Estimates from a network trained on simulations for real and hypothetical materials (not first-principles results):

Au3Al2 (C2/m, monoclinic) by ML-r2SCAN -> absorption of a small sphere in water (400 to 700 nm) 14 μm²/μm³